TiC/CdS(0001) contact
functional: ML-r2SCAN
interface energy: -0.37 J/m²

Hf on InGaAs2(110)
functional: ML-r2SCAN
interface energy: -0.75 J/m²

Ag3In on F-terminated diamond(110)
functional: ML-r2SCAN
interface energy: -4.07 J/m²

IrSn/O-terminated diamond(110) contact
functional: ML-r2SCAN
interface energy: 1.71 J/m²

ZrCr₂/6H-SiC(0001̄) contact
functional: ML-r2SCAN
interface energy: 0.48 J/m²

YIr2 on Ga2AsP(110)
functional: ML-r2SCAN
interface energy: 0.37 J/m²

VCoSi/In₂AsP(001) contact
functional: ML-r2SCAN
interface energy: 1.44 J/m²

Zr2Pd on 6H-SiC(000-1)
functional: ML-r2SCAN
interface energy: 0.98 J/m²

Ni₃Sn₄/GaP(001) contact
functional: ML-r2SCAN
interface energy: 0.95 J/m²

PdCu3 on ZnSe(001)
functional: ML-r2SCAN
interface energy: 1.01 J/m²

PdIn/InGaAs₂(110) contact
functional: ML-r2SCAN
interface energy: 0.76 J/m²

ErH2 on Ge(001)
functional: ML-r2SCAN
interface energy: 0.38 J/m²

TaNi2Ga on Ge(001)
functional: ML-r2SCAN
interface energy: 0.85 J/m²

Pt₅Ga₃/c-BN(001) contact
functional: ML-r2SCAN
interface energy: 4.13 J/m²

Yb₃Ge₅/Si(001) contact
functional: ML-r2SCAN
interface energy: 0.76 J/m²

TiN/InP(001) contact
functional: ML-r2SCAN
interface energy: 1.57 J/m²

Ta2B on ZnS(001)
functional: ML-r2SCAN
interface energy: 1.13 J/m²

CoAl on Si(111)
functional: ML-r2SCAN
interface energy: 0.71 J/m²

CaMg₂/SiGe(001) contact
functional: ML-r2SCAN
interface energy: -0.21 J/m²

TaN on β-Ga2O3(100)
functional: ML-r2SCAN
interface energy: -2.53 J/m²

ZrMo₂/c-BN(110) contact
functional: ML-r2SCAN
interface energy: 3.15 J/m²

LaH₂/β-Ga₂O₃(001) contact
functional: ML-r2SCAN
interface energy: -3.16 J/m²

ZrGe2 on O-terminated diamond(110)
functional: ML-r2SCAN
interface energy: -2.77 J/m²

FeGe on CdSe(0001)
functional: ML-r2SCAN
interface energy: 1.27 J/m²